Neural-network predictions for materials that may not exist (not first-principles results).

We ran ML-r2SCAN meta-GGA on Ta5Ge [Cmmm] and found that its resistivity ρ at 300 K is 52 μΩ·cm. When Sr11Zr3Zn2In3Ga2 [P4/mmm] is calculated with ML-PBEsol+SOC, the resistivity ρ at 300 K is 98 μΩ·cm. We ran ML-r2SCAN meta-GGA on ScPtAl4 [Amm2] and found that its resistivity ρ at 300 K is 21.0 μΩ·cm. When RbBa14Y21Mn2Te18 [C2/m] is calculated with ML-DFT (PBEsol), the resistivity ρ at 300 K is 138 μΩ·cm.